# Approximate values from a learned model for possibly hypothetical materials (not calculations)

According to ML-DFT (r2SCAN), PtPb4 in R-3m, No. 166 has a resistivity at 300 K of 33.8 μΩ cm.